Estimates for ideal, clean interfaces

Task: estimate the surrogate r²SCAN+rVV10 result for rhombohedral NiS (022̄1) on cubic Mo₃Si (110).
Answer: ideal work of separation (W_sep) 3.64 J/m2

Task: estimate the surrogate r²SCAN+rVV10 result for I4/mmm MoSi2(001) on P-6m2 TaN(11-20).
Answer: ideal work of separation (W_sep) 3.27 J/m2

Task: estimate the surrogate r²SCAN+rVV10 result for β-WP₂ (021) on tetragonal Zr₂Si (211).
Answer: ideal work of separation (W_sep) 3.04 J/m2

Task: estimate the surrogate r²SCAN+rVV10 result for tetragonal AlInAs₂ (100) [zincblende (110)] on trigonal La₂O₂Se (011̄1).
Answer: ideal work of separation (W_sep) 0.91 J/m2

Task: estimate the surrogate r²SCAN+rVV10 result for bcc W (100) on antifluorite Mg₂Si (110) (remark: this method failed a lab check: work of separation).
Answer: ideal work of separation (W_sep) 2.94 J/m2

Q: What does surrogate r²SCAN+rVV10 give for tetragonal Nb₃B₂ (100) on orthorhombic SrGd₂O₄ (100) (remark: this method failed a lab check: work of separation)?
A: The ideal work of separation (W_sep) is 2.01 J/m2.

Task: estimate the surrogate r²SCAN+rVV10 result for trigonal La₂O₃ (0001) on tetragonal Sr₂TiO₄ (001).
Answer: ideal work of separation (W_sep) 0.73 J/m2

Q: What does surrogate r²SCAN+rVV10 give for monoclinic Pt₃Si (101̄) on hexagonal Ti (0001)?
A: The ideal work of separation (W_sep) is 5.15 J/m2.

Q: What does surrogate r²SCAN+rVV10 give for tetragonal Ti₅Te₄ (100) on bcc Mo (110)?
A: The ideal work of separation (W_sep) is 1.67 J/m2.

Q: What does surrogate r²SCAN+rVV10 give for rhombohedral AlF₃ (101̄1) on β-NaN₃ (112̄0)?
A: The ideal work of separation (W_sep) is 0.33 J/m2.

Task: estimate the surrogate r²SCAN+rVV10 result for I4/mcm Ta5Si3(110) on Pm-3m TbZn(110).
Answer: ideal work of separation (W_sep) 3.27 J/m2

Q: What does surrogate r²SCAN+rVV10 give for I41md TaAs(101) on Fm-3m Cu(111)?
A: The ideal work of separation (W_sep) is 2.59 J/m2.

Q: What does surrogate r²SCAN+rVV10 give for P213 CoSi(111) on R3m Sb2TeSe2(0001) (remark: this method failed a lab check: work of separation)?
A: The ideal work of separation (W_sep) is 1.37 J/m2.

Q: What does surrogate r²SCAN+rVV10 give for Pnma Nb2C(011) on Pnnm FeAs2(001) (remark: this method failed a lab check: work of separation)?
A: The ideal work of separation (W_sep) is 3.49 J/m2.

Task: estimate the surrogate r²SCAN+rVV10 result for cubic TiC (100) on 1T-PdTe₂ (0001).
Answer: ideal work of separation (W_sep) 0.81 J/m2

Task: estimate the surrogate r²SCAN+rVV10 result for tetragonal Ti₂N (110) on tetragonal Nb₄O₅ (201).
Answer: ideal work of separation (W_sep) 3.12 J/m2

Task: estimate the surrogate r²SCAN+rVV10 result for P63/m Si3N4(10-10) on F-43m BP(110).
Answer: ideal work of separation (W_sep) 2.22 J/m2

Q: What does surrogate r²SCAN+rVV10 give for the Ce (111)–α-cristobalite-type SiO₂ (101) interface (remark: this method failed a lab check: a work of adhesion's change between two substrates)?
A: The separation work is 0.6 J/m2.

Task: estimate the surrogate r²SCAN+rVV10 result for P-4m2 HgCdTe2(001) [zincblende (100)] on P4/nmm PrOI(001).
Answer: ideal work of separation (W_sep) 0.19 J/m2

Q: What does surrogate r²SCAN+rVV10 give for hexagonal InN (101̄0) on tetragonal SrS₂ (112)?
A: The ideal work of separation (W_sep) is 1.76 J/m2.

Q: What does surrogate r²SCAN+rVV10 give for fcc Pd (110) on monoclinic CuAl (101̄)?
A: The ideal work of separation (W_sep) is 4.88 J/m2.

Task: estimate the surrogate r²SCAN+rVV10 result for Pnma IrGe(001) on Fd-3m Ge(100) (remark: this method failed a lab check: work of separation).
Answer: ideal work of separation (W_sep) 2.16 J/m2

Q: What does surrogate r²SCAN+rVV10 give for hexagonal Be (101̄0) on monoclinic Co₂Al₉ (001)?
A: The ideal work of separation (W_sep) is 2.98 J/m2.

Task: estimate the surrogate r²SCAN+rVV10 result for orthorhombic ScGe₂ (001) on antiperovskite K₃OI (100) (remark: this method failed a lab check: work of separation).
Answer: ideal work of separation (W_sep) 1.29 J/m2

Task: estimate the surrogate r²SCAN+rVV10 result for tetragonal Mo₂B (211) on cubic PbSe (110) (remark: this method failed a lab check: work of separation).
Answer: ideal work of separation (W_sep) 1.93 J/m2

Task: estimate the surrogate r²SCAN+rVV10 result for tetragonal InGaAs₂ (100) [zincblende (110)] on orthorhombic LaYO₃ (001).
Answer: ideal work of separation (W_sep) 1.47 J/m2

Task: estimate the surrogate r²SCAN+rVV10 result for fcc Au (111) on cubic HfW₂ (111).
Answer: ideal work of separation (W_sep) 4.36 J/m2

Q: What does surrogate r²SCAN+rVV10 give for L12 CuAu₃ (100) on hexagonal YB₂ (112̄0)?
A: The ideal work of separation (W_sep) is 3.19 J/m2.

Q: What does surrogate r²SCAN+rVV10 give for monoclinic PbTi₃O₇ (100) on cubic BaZrO₃ (110)?
A: The ideal work of separation (W_sep) is 0.71 J/m2.

Q: What does surrogate r²SCAN+rVV10 give for loellingite FeAs₂ (010) on cubic CsCl (110)?
A: The ideal work of separation (W_sep) is 0.23 J/m2.

Q: What does surrogate r²SCAN+rVV10 give for B2 HoRh (111) on hexagonal BN (0001) (remark: this method failed a lab check: work of separation)?
A: The ideal work of separation (W_sep) is 0.75 J/m2.

Task: estimate the surrogate r²SCAN+rVV10 result for Fm-3m Rh(100) on I-42m Cu2WS4(001) (remark: this method failed a lab check: work of separation).
Answer: ideal work of separation (W_sep) 2.19 J/m2